Machine-learning estimates, not calculations

Task: estimate the ML-r2SCAN+rVV10 result for hexagonal YbSi2(10-11) covered by orthorhombic HfGe2(010).
Answer: work of separation per unit area 1.99 J/m^2

Task: estimate the ML-r2SCAN+rVV10 result for Fm-3m Co2FeAl(110) on Cmcm Hf3AlN(001).
Answer: work of separation per unit area 3.73 J/m^2

Q: What does ML-r2SCAN+rVV10 give for orthorhombic Ru2Si(010) covered by tetragonal La2BiO2(101)?
A: The work of separation per unit area is 1.98 J/m^2.

Task: estimate the ML-r2SCAN+rVV10 result for cubic HfB12(110) covered by cubic Ta(110).
Answer: work of separation per unit area 5.83 J/m^2